Learned estimates of DFT results for materials that may not exist

ML-r²SCAN+rVV10 run on CuCaSrSi [R3m] finished: bulk modulus B = 28.1 GPa